Estimated by a model fitted to DFT

With estimated hybrid DFT (HSE06), we obtain for Y on Al's site next to a vacancy of O in theta-Al2O3 in C2/m (remark: shallow levels aren't counted) a trap level E_t − E_v (0/2+) of 3.39 eV.
With ML-estimated hybrid DFT (HSE06), we obtain for the C_N–Sn_B pair in hexagonal BN an E_b (E_F = E_v + E_g/2, positive = bound) of 2.27 eV.
With surrogate hybrid DFT (HSE06), we obtain for the N_O–S_O pair in monoclinic ZrO2 in P21/c (remark: shallow levels aren't counted) a trap depth E_c − E_t (3+/5+) of 3.89 eV.
Calculations on C on N's site next to In on Al's site in wurtzite AlN in P63mc with estimated hybrid DFT (HSE06) yield an E_b ((C_N–In_Al)³⁺ formed from C_N³⁺ + In_Al⁰, positive = bound) of 0.92 eV.
With surrogate hybrid DFT (HSE06), we obtain for the V_Hf–O_i pair in monoclinic HfO2 in P21/c an E_b ((V_Hf–O_i)⁺ formed from V_Hf⁰ + O_i⁺, positive = bound) of 2.09 eV.
With ML-estimated hybrid DFT (HSE06), we obtain for the Cl_S–Ga_W pair in 2H-WS2 in P63/mmc an E_b ((Cl_S–Ga_W)⁻ formed from Cl_S⁺ + Ga_W²⁻, positive = bound) of 1.62 eV.
With ML-hybrid DFT (HSE06), we obtain for the As_Sn–Mg_Sn pair in rutile SnO2 in P42/mnm (remark: shallow levels aren't counted) an acceptor ionization energy (-/0) of 0.96 eV.
Calculations on Fe migration by the interstitial mechanism in In2O3 in Ia-3 (bixbyite, charge +4) with ML-predicted DFT (r2SCAN) yield a migration barrier of 1.31 eV.
Calculations on Nb_i diffusion in zircon-type ZrSiO4 (q = +2) with surrogate hybrid DFT (HSE06) yield a migration barrier of 0.62 eV.
With ML-estimated DFT (r2SCAN), we obtain for In_i diffusion in wurtzite BeO (q = +3) a migration barrier of 1.72 eV.
Calculations on Mg on C's site next to interstitial Cr in C in Fd-3m with ML-hybrid DFT (HSE06) yield an E_b ((Mg_C–Cr_i)⁻ formed from Mg_C²⁻ + Cr_i⁺, positive = bound) of 3.92 eV.
With ML-hybrid DFT (HSE06), we obtain for Sc on In's site next to interstitial Cu in zinc-blende InP in F-43m an E_b (neutral defects, positive = bound) of 0.11 eV.
Calculations on S_i diffusion in ordered zinc-blende SiGe (q = +1) with estimated hybrid DFT (HSE06) yield a migration barrier of 1.53 eV.
Calculations on As migration by the interstitial mechanism in TiO2 in I41/amd (anatase, charge +3) with estimated DFT (r2SCAN) yield a migration barrier of 1.4 eV.
With ML-estimated DFT (r2SCAN), we obtain for Sb_i diffusion in fluorite-type CaF2 (q = +1) a migration barrier of 1.11 eV.
With ML-predicted hybrid DFT (HSE06), we obtain for the H_i–Na_i pair in alpha-quartz SiO2 in P3221 an E_b ((H_i–Na_i)²⁺ formed from H_i⁺ + Na_i⁺, positive = bound) of -1.13 eV.
Calculations on the Br_Ge–Zn_Ge pair in Ge-I with surrogate hybrid DFT (HSE06) yield an E_b ((Br_Ge–Zn_Ge)⁺ formed from Br_Ge³⁺ + Zn_Ge²⁻, positive = bound) of 2.15 eV.
Calculations on Re on W's site next to Ta on W's site in 2H-WSe2 in P63/mmc with estimated hybrid DFT (HSE06) yield an E_b (neutral defects, positive = bound) of 1.46 eV.
With ML-predicted hybrid DFT (HSE06), we obtain for Li on Al's site next to a vacancy of As in zinc-blende AlAs in F-43m (remark: shallow levels aren't counted) a trap level E_t − E_v (2-/-) of 1.96 eV.
Calculations on the Hf_Ga–F_i pair in wurtzite GaN in P63mc with surrogate hybrid DFT (HSE06) (remark: shallow levels aren't counted) yield a trap level E_t − E_v (+/2+) of 0.21 eV.
With ML-predicted hybrid DFT (HSE06), we obtain for the Cu_Sr–Sb_Sr pair in antiferrodistortive SrTiO3 an E_b ((Cu_Sr–Sb_Sr)²⁻ formed from Cu_Sr⁻ + Sb_Sr⁻, positive = bound) of 0.2 eV.
Calculations on the Be_Mo–Se_S pair in 2H-MoS2 with surrogate hybrid DFT (HSE06) (remark: shallow levels aren't counted) yield a trap depth E_c − E_t (3-/2-) of 0.32 eV.
Calculations on the Ga_Zn–K_In pair in InGaZnO4 in P2/m (chemically ordered alloy) with ML-estimated hybrid DFT (HSE06) yield an E_b ((Ga_Zn–K_In)²⁺ formed from Ga_Zn⁺ + K_In⁺, positive = bound) of -0.13 eV.
With estimated hybrid DFT (HSE06), we obtain for a vacancy of Al next to interstitial Cu in rhombohedral LaAlO3 in R-3c (remark: shallow levels aren't counted) an acceptor ionization energy (-/0) of 1.28 eV.
Calculations on Y_i diffusion in ordered ferroelectric HfZrO4 (q = +3) with ML-predicted DFT (r2SCAN) yield a migration barrier of 2.37 eV.
With surrogate hybrid DFT (HSE06), we obtain for the Re_Ga–F_i pair in zinc-blende GaP an E_b (n-type limit, E_F = E_c, positive = bound) of 0.01 eV.
With ML-predicted hybrid DFT (HSE06), we obtain for the C_Ga–Li_Ga pair in beta-Ga2O3 an E_b ((C_Ga–Li_Ga)⁰ formed from C_Ga⁺ + Li_Ga⁻, positive = bound) of 1.36 eV.
Calculations on the Si_C–Te_Si pair in 4H-SiC with surrogate hybrid DFT (HSE06) yield an E_b (p-type limit, E_F = E_v, positive = bound) of 0.23 eV.
Calculations on the Be_i–Fe_i pair in zircon-type HfSiO4 with estimated hybrid DFT (HSE06) (remark: shallow levels aren't counted) yield a trap level E_t − E_v (2-/0) of 6.48 eV.
Calculations on the Ag_Zn–Mo_Zn pair in wurtzite ZnO in P63mc with ML-hybrid DFT (HSE06) (remark: shallow levels aren't counted) yield a trap level E_t − E_v (0/+) of 2.3 eV.
With ML-DFT (r2SCAN), we obtain for Cr_i diffusion in cuprite Cu2O (q = 0) a migration barrier of 0.65 eV.
With ML-estimated hybrid DFT (HSE06), we obtain for the Mg_Si–P_Si pair in diamond cubic Si (remark: shallow levels aren't counted) a trap depth E_c − E_t (-/0) of 0.82 eV.